Crystal  Space group  Theory  max. plasma freq. [eV]
Mn3Ni3Rh2  Pmmn  ML-r2SCAN meta-GGA  3.74
Mg2PCu  Pmmn  ML-r2SCAN meta-GGA  4.25
Mg2TcGePd9  P4mm  ML-r2SCAN meta-GGA  3.33
RbNiPuS3  Cmcm  ML-r2SCAN meta-GGA  1.82
VRh2Pt  Ama2  ML-r2SCAN meta-GGA  4.05
Pt6Cu5Ge  Cm  ML-r2SCAN meta-GGA  5.94
Sr8Rh3Mg2  Cmmm  ML-r2SCAN meta-GGA  2.44
Sc3TiS6  C2/m  ML-r2SCAN meta-GGA  0.99